Machine-learning estimates for materials that may not exist (not calculations)

Calculations on Bi₃CaSr₃Rb₄Sb (#62) (temperature: 300) with ML-r2SCAN+rVV10 yield an average LTC at 300 K excluding isotope scattering, from r2SCAN Boltzmann transport calculations of 0.43 W/(m·K).